Surrogate-model predictions.

We ran ML-r2SCAN+rVV10 with HSE06 band edges on trigonal GeO2 (10-10) deposited on Y2MoO6 (100) and found that its valence-band offset (GeO2 minus Y2MoO6) is -1.70 eV.
We ran ML-r2SCAN+rVV10 with HSE06 band edges on TiO2 (112) [I41/amd] deposited on Ge (100) and found that its valence-band offset (TiO2 minus Ge) is -3.41 eV.
We ran ML-r2SCAN+rVV10 with HSE06 band edges on Lu2SiO5 (20-1) deposited on WSe2 (0001) and found that its valence-band offset (Lu2SiO5 minus WSe2) is -2.31 eV.
We ran ML-r2SCAN+rVV10 with HSE06 band edges on SnO (001) deposited on MgH2 (110) and found that its valence-band offset (SnO minus MgH2) is 2.72 eV.